Provenance: each value below was estimated by a machine-learned model emulating the named method, and none was calculated or measured. Some random noise has been added.

ML-estimated HSE06 puts the binding energy (neutral pair relative to its separate neutral parts, positive if bound) for the Fe_Ge substitutional defect paired with O substituting for Ge at nearest-neighbour distance in Ge (Fd-3m) at about 1.45 eV.
With exchange and correlation described by ML-estimated HSE06, the binding energy (cost of moving the two defects far apart, all species neutral) for substitutional Cr in the first coordination shell of an extra Ta atom between lattice sites in silicon is 2.6 eV.
Evaluating the neutral-state binding energy for interstitial Zr next to an extra H atom between lattice sites in Si (Fd-3m) with ML-estimated HSE06 gives 1.9 eV.
Using ML-estimated HSE06, we find that the total association energy (energy released when the vacancy and all dopants come together, all species neutral) for a single SeBeV defect in germanium is 3.4 eV.
Evaluating the interstitial trapping energy for a vacancy with four Sn on neighbouring lattice sites in silicon after capturing a single Ru interstitial (remark: all defects neutral) with ML-estimated HSE06 gives 1.8 eV.
Our ML-estimated HSE06 estimate of the defect binding energy (pair and separate parts all uncharged, positive means bound) for Zr at an interstitial site and Te on a host lattice site in adjacent positions in the Ge (Fd-3m) lattice is 1.0 eV.
We report the ML-estimated HSE06 pair dissociation energy (energy needed to split the neutral pair into isolated neutral defects) for a pair of adjacent defects in Ge comprising an extra O atom between lattice sites and La at a site normally held by Ge as 1.7 eV.
We consider a complex of an interstitial Sc atom and one In atom in place of a host Ge atom at nearest-neighbour separation in SiGe, for which the ML-estimated HSE06 binding energy (cost of moving the two defects far apart, all species neutral) is about 2.11 eV.
In ML-estimated HSE06, the complex binding energy (sum of the two neutral formation energies minus that of the neutral pair) associated with the Nb_i defect and one Zn atom in an interstitial position side by side in Si (Fd-3m) is 0.79 eV.
For the 1NN complex of the Fe-on-Si substitution with a single Zr interstitial in SiGe, ordered as zinc blende (the real alloy is random), the association energy (energy released on pairing, with all species neutral) expected from ML-estimated HSE06 is 2.1 eV.
For the nearest-neighbour configuration of Bi on the Si sublattice and an extra W atom between lattice sites in SiGe, ML-estimated HSE06 gives the neutral-pair binding energy as 0.15 eV.
For the total binding energy (energy released on assembling the neutral cluster from isolated neutral defects) of a vacancy decorated with two N on adjacent substitutional sites in germanium, ML-estimated HSE06 yields about 3.5 eV.
With ML-estimated HSE06, the association energy (energy released on pairing, with all species neutral) for the first-neighbour pair formed by Ni at a site normally held by Si and Hf on the Si sublattice in SiGe, ordered as zinc blende (the real alloy is random) is 1.23 eV.
[ML-estimated HSE06] The total cluster binding energy for the AlBiV cluster in silicon (remark: all defects neutral) is 3.57 eV.
Evaluating the neutral-state binding energy for one Cu atom in place of a host Ge atom in the first coordination shell of the Nb interstitial in SiGe, ordered as zinc blende (the real alloy is random) with ML-estimated HSE06 gives 2.30 eV.
